Machine-learned estimates follow: all values approximate what the named method would give, and none is a calculation or measurement. Some random noise has been added.

Question: For the CuZn(110)/molybdenum disilicide-type WSi2(001) interface with a sheet density of 1.1e15 O atoms per cm² (remark: not checked against measurements), what is the work of separation (relaxed separated slabs minus the joined interface, per unit area, with the impurity on its preferred side) in surrogate r2SCAN? Answer: about 0.9 J/m2.
The surrogate r2SCAN data give the interfacial work of separation (both surfaces relaxed, impurity retained by the one that binds it more strongly) for the In(101)/TiSi2(010) (C54 structure) boundary decorated with Cl at a dose of 3.7e14 cm^-2 (remark: not checked against measurements) as 0.8 J/m².
Going by surrogate r2SCAN, the relaxed work of separation for CuAu(101) on YB6(111) (calcium hexaboride structure) with 1.2e15 atoms/cm² of Cr trapped beneath the film (remark: not checked against measurements) should be about 2.62 J/m².
In this work, the separation energy per unit area (after relaxation, impurity kept on the side that minimizes the energy) for the interface between In(101) and Sr-ended cubic perovskite-type SrVO3(001) containing 12.3 atoms/nm² of S (remark: this method has passed no lab check, and failed one on pairs that react) at the surrogate r2SCAN+rVV10 level is 1.0 J/m2.
With surrogate r2SCAN+rVV10, the film-substrate work of separation (including relaxation, with the impurity remaining on the surface where it is more stable) for the Cu(001)/Pd2Si(11-21) (Fe2P structure) stack with an amount of B equivalent to 0.88 ML between the layers (remark: this method has passed no lab check, and failed one on pairs that react) is 2.04 J/m2.
In the case of the Cr(110)-on-B-type pentoxide-type Ta2O5(111) interface carrying O at a dose of 9.0e14 cm^-2 (remark: this method failed a lab check: a work of adhesion's change between two substrates), the work of separation after relaxation from surrogate r2SCAN+rVV10 is 1.1 J/m².
